Estimated by a model fitted to DFT

Calculations on a NbPd3(101) (I4/mmm)/Gd2BiO2(103) (I4/mmm) stack with ML-predicted r²SCAN+rVV10 yield an interfacial work of separation of 2.78 J/m^2. Calculations on a CoB(210) (Pnma)/BaWO4(001) (I41/a) stack with ML-predicted r²SCAN+rVV10 (remark: this method failed a lab check: work of separation) yield an interfacial work of separation of 0.66 J/m^2. With ML-predicted r²SCAN+rVV10, we obtain for I4/mmm In(101) on Ibam SiSe2(010) (remark: this method failed a lab check: work of separation) an interfacial work of separation of 0.26 J/m^2. Calculations on a SnO(001) (P4/nmm)/InS(100) (Pnnm) stack with ML-predicted r²SCAN+rVV10 yield an interfacial work of separation of 0.25 J/m^2. Calculations on an InN(0001)A (P63mc)/RbHoSe2(0001) (R-3m) stack with ML-predicted r²SCAN+rVV10 yield an interfacial work of separation of 0.37 J/m^2. With ML-predicted r²SCAN+rVV10, we obtain for a ScSb(100) (Fm-3m)/CaIn2P2(0001) (P63/mmc) stack (remark: this method failed a lab check: work of separation) an interfacial work of separation of 1.24 J/m^2. With ML-predicted r²SCAN+rVV10, we obtain for an Ag2BaSnSe4(001) (I222)/BiVO4(010) (Pbcn) stack an interfacial work of separation of 0.46 J/m^2. With ML-predicted r²SCAN+rVV10, we obtain for a VTc(110) (Pm-3m)/LaOS(201) (Cmce) stack (remark: this method failed a lab check: work of separation) an interfacial work of separation of 2.39 J/m^2. Calculations on a PaN(100) (Fm-3m)/Ta2Ni(110) (I4/mcm) stack with ML-predicted r²SCAN+rVV10 yield an interfacial work of separation of 3.53 J/m^2. With ML-predicted r²SCAN+rVV10, we obtain for a CsCl(110) (Pm-3m)/NaAlF4(010) (Cmcm) stack an interfacial work of separation of 0.33 J/m^2. With ML-predicted r²SCAN+rVV10, we obtain for a CuTe(001) (Pmmn)/NaRhO2(0001) (R-3m) stack (remark: this method failed a lab check: work of separation) an interfacial work of separation of 0.64 J/m^2. Calculations on Fm-3m Al(110) on I4/mmm Sr3Ti2O7(001) with ML-predicted r²SCAN+rVV10 (remark: this method failed a lab check: work of separation) yield an interfacial work of separation of 1.13 J/m^2.